Neural-network predictions for real and hypothetical materials (not simulated directly):

| compound | method | remark | n-type SBH [eV] |
|---|---|---|---|
| IrTe2 contact to 1L-WSSe (S side down) | ML-r2SCAN+rVV10 with HSE06 band edges | this method failed a lab check | 0.85 |
| WSi2(110) contact to 1L-MoS2 | ML-r2SCAN+rVV10 with HSE06 band edges | this method failed a lab check | 0.50 |
| monolayer WSSe (S side down) on PdTe2 | ML-r2SCAN+rVV10 with HSE06 band edges | this method failed a lab check | 0.77 |
| Sn(101) contact to 1L-BiOI | ML-r2SCAN+rVV10 with HSE06 band edges | this method failed a lab check | -0.37 |
| ZrN(100) contact to 1L-MoSi2N4 | ML-r2SCAN+rVV10 with HSE06 band edges | this method failed a lab check | -0.14 |
| PdTe2 contact to 1L-PtTe2 | ML-r2SCAN+rVV10 with HSE06 band edges | this method failed a lab check | 0.67 |
| Cd(10-10) contact to 1L-GaTe | ML-r2SCAN+rVV10 with HSE06 band edges | this method failed a lab check | 0.53 |
| TiSe2 contact to 1L-PdS2 | ML-r2SCAN+rVV10 with HSE06 band edges | this method failed a lab check | 1.34 |